Estimates, from a fitted model

For each compound: ML-estimated a lattice parameter [nm]; ML-estimated total thermal conductivity [W/mK]; ML-estimated Debye temperature [K]; ML-estimated energy of formation [eV/atom]
DyMgAsO (No. 129): 0.402 3.82 359 -2.30
YRh<sub>3</sub>B<sub>0.54</sub>C<sub>0.46</sub> (No. 221): 0.417 20.2 364 -0.69
NdZn<sub>2</sub>Ge<sub>2</sub> (No. 139): 0.425 17.3 299 -0.51
ScH<sub>4</sub>Al<sub>8</sub> (No. 139): 0.68 27.7 525 -0.15
YbCd<sub>3</sub> (No. 221): 0.554 38.3 192 -0.31
YbCoS<sub>0.6</sub>Sn<sub>0.4</sub> (No. 216): 0.66 2.11 257 -0.95
Cs<sub>2</sub>O<sub>8</sub>RbTa<sub>2</sub>Tb (No. 164): 0.593 1.04 255 -2.96
SiCuGaPH<sub>3</sub>Cl<sub>3</sub> (No. 161): 1.07 1.29 216 -0.63